Output of a DFT surrogate for possibly hypothetical materials (not simulated directly)

With ML-r²SCAN with HSE06 band edges, we obtain for P vacancy in Ca3(BO3)P (space group P63/mmc) (in the growth that favours it most) (remark: further charges may be stable) a midgap formation energy of 1.49 eV.
With an ML model of the study of a defect (r²SCAN, against HSE06's band edges), we obtain for a H interstitial in Mg3O4Zn (space group Pm-3m, cubic) (remark: further charges may be stable) a defect formation energy E_f (EF at midgap, most favorable chemical potentials) of 2.22 eV.
Calculations on Li substituting for Mg in C20F28MgN2 (space group P-1, triclinic) with an ML model of the study of a defect (r²SCAN+rVV10, against HSE06's band edges) (remark: further charges may be stable) yield a defect formation energy E_f (EF at midgap, most favorable chemical potentials) of -0.97 eV.
With ML-r²SCAN with HSE06 band edges, we obtain for N on O's site in SrNb2O4 (space group Pbcm) (in the growth that favours it most) (remark: further charges may be stable) a midgap formation energy of 0.15 eV.
Calculations on a H interstitial in BGa7Sb8 (space group F-43m, cubic) (Δμ at the growth limit of lowest defect ΔHf) with ML-r²SCAN+rVV10 with HSE06 band edges (remark: further charges may be stable) yield a midgap formation energy of 1.60 eV.
Calculations on Zn substituting for Ti in Ge2O6Ti (space group C2/c, monoclinic) (Δμ at the growth limit of lowest defect ΔHf) with ML-r²SCAN with HSE06 band edges (remark: further charges may be stable) yield a midgap formation energy of 2.15 eV.
With ML-r²SCAN with HSE06 band edges, we obtain for a native Te interstitial in O2Pr2Te (space group I4/mmm, tetragonal) (Δμ at the growth limit of lowest defect ΔHf) (remark: further charges may be stable) a midgap formation energy of 2.38 eV.
Calculations on S substituting for P in Ge2P2Sr (space group P42mc, tetragonal) (Δμ at the growth limit of lowest defect ΔHf) with ML-r²SCAN with HSE06 band edges (remark: further charges may be stable) yield a midgap formation energy of 1.54 eV.
With ML-r²SCAN with HSE06 band edges, we obtain for a native P interstitial in Al2P4SnZn (space group I-42m, tetragonal) (Δμ at the growth limit of lowest defect ΔHf) (remark: further charges may be stable) a midgap formation energy of 3.18 eV.
Calculations on C substituting for As in As4BeSi2Zn (space group I-4, tetragonal) (Δμ at the growth limit of lowest defect ΔHf) with ML-r²SCAN with HSE06 band edges (remark: further charges may be stable) yield a midgap formation energy of 1.62 eV.
With an ML model of the study of a defect (r²SCAN, against HSE06's band edges), we obtain for Ag substituting for Zn in zinc blende OZn (remark: further charges may be stable) a defect formation energy E_f (EF at midgap, most favorable chemical potentials) of 2.11 eV.
Calculations on F substituting for S in S2Sn (space group R-3m, rhombohedral) (Δμ at the growth limit of lowest defect ΔHf) with ML-r²SCAN+rVV10 with HSE06 band edges (remark: further charges may be stable) yield a midgap formation energy of 0.20 eV.
With ML-r²SCAN with HSE06 band edges, we obtain for a native Ca interstitial in BeCa2P2 (space group P3m1, trigonal) (Δμ at the growth limit of lowest defect ΔHf) (remark: further charges may be stable) a midgap formation energy of 2.70 eV.
Calculations on F substituting for O in melilite-type Ge2MgO7Sr2 (Δμ at the growth limit of lowest defect ΔHf) with ML-r²SCAN with HSE06 band edges (remark: further charges may be stable) yield a midgap formation energy of 0.61 eV.
Calculations on a Ca interstitial in AgAlMg2Se4 (space group I-42m, tetragonal) with an ML model of the study of a defect (r²SCAN+rVV10, against HSE06's band edges) (remark: further charges may be stable) yield a defect formation energy E_f (EF at midgap, most favorable chemical potentials) of 2.99 eV.
With ML-r²SCAN with HSE06 band edges, we obtain for an O-site vacancy in I2MgO5 (space group Pbcn, orthorhombic) (Δμ at the growth limit of lowest defect ΔHf) (remark: further charges may be stable) a midgap formation energy of 1.35 eV.
Calculations on N on O's site in NaV8CdAg7Hg7O32 (space group P-1) (in the growth that favours it most) with ML-r²SCAN with HSE06 band edges (remark: further charges may be stable) yield a midgap formation energy of 4.02 eV.
Calculations on a native Sc interstitial in In3O6Sc (space group Ia-3, cubic) (Δμ at the growth limit of lowest defect ΔHf) with ML-r²SCAN with HSE06 band edges (remark: further charges may be stable) yield a midgap formation energy of 0.51 eV.
Calculations on As on S's site in Ag7TaS6 (space group Pc) (in the growth that favours it most) with ML-r²SCAN with HSE06 band edges (remark: further charges may be stable) yield a midgap formation energy of 1.06 eV.
With ML-r²SCAN with HSE06 band edges, we obtain for interstitial H in Sr2GaNbO6 (space group I4/m) (in the growth that favours it most) (remark: further charges may be stable) a midgap formation energy of 1.09 eV.
With an ML model of the study of a defect (r²SCAN+rVV10, against HSE06's band edges), we obtain for In substituting for Bi in As2Bi4Se3 (space group P-3m1, trigonal) (remark: further charges may be stable) a defect formation energy E_f (EF at midgap, most favorable chemical potentials) of 0.37 eV.
With ML-r²SCAN with HSE06 band edges, we obtain for a native As interstitial in As4Ga2N2SiSr4 (space group Pmn21, orthorhombic) (Δμ at the growth limit of lowest defect ΔHf) (remark: further charges may be stable) a midgap formation energy of 2.25 eV.
With ML-r²SCAN with HSE06 band edges, we obtain for a Ga-on-Ag antisite defect in Ag2Ga2STe3 (space group C2, monoclinic) (Δμ at the growth limit of lowest defect ΔHf) (remark: further charges may be stable) a midgap formation energy of 1.35 eV.
Calculations on Sc substituting for Mg in Cd2HgMgS4 (space group I-42m, tetragonal) (Δμ at the growth limit of lowest defect ΔHf) with ML-r²SCAN+rVV10 with HSE06 band edges (remark: further charges may be stable) yield a midgap formation energy of 0.23 eV.
With ML-r²SCAN+rVV10 with HSE06 band edges, we obtain for Co substituting for Mg in Cd3MgSe4 (space group P-43m, cubic) (Δμ at the growth limit of lowest defect ΔHf) (remark: further charges may be stable) a midgap formation energy of 0.23 eV.
Calculations on a Sc-on-Sb antisite defect in SbScTe3 (space group R3m, rhombohedral) (Δμ at the growth limit of lowest defect ΔHf) with ML-r²SCAN+rVV10 with HSE06 band edges (remark: further charges may be stable) yield a midgap formation energy of -0.02 eV.
With ML-r²SCAN+rVV10 with HSE06 band edges, we obtain for C substituting for P in P2Si (space group Pbam, orthorhombic) (Δμ at the growth limit of lowest defect ΔHf) (remark: further charges may be stable) a midgap formation energy of 1.81 eV.
With ML-r²SCAN with HSE06 band edges, we obtain for Mg substituting for Al in Al3B4GdO12 (space group P-62m, hexagonal) (Δμ at the growth limit of lowest defect ΔHf) (remark: further charges may be stable) a midgap formation energy of -0.30 eV.
With an ML model of the study of a defect (r²SCAN+rVV10, against HSE06's band edges), we obtain for a H interstitial in Cl2Cs4PdTe2 (space group Cmmm, orthorhombic) (remark: further charges may be stable) a defect formation energy E_f (EF at midgap, most favorable chemical potentials) of 1.69 eV.
With an ML model of the study of a defect (r²SCAN, against HSE06's band edges), we obtain for interstitial H in Al2Ge2O7 (space group C2/c) (remark: further charges may be stable) a defect formation energy E_f (EF at midgap, most favorable chemical potentials) of 0.42 eV.
With ML-r²SCAN with HSE06 band edges, we obtain for vanadium substituting for Ga in AlGa2GeOsTc (space group C2, monoclinic) (Δμ at the growth limit of lowest defect ΔHf) (remark: further charges may be stable) a midgap formation energy of 1.43 eV.
With ML-r²SCAN with HSE06 band edges, we obtain for Tb substituting for La in FLaO (space group R-3m, rhombohedral) (Δμ at the growth limit of lowest defect ΔHf) (remark: further charges may be stable) a midgap formation energy of 0.20 eV.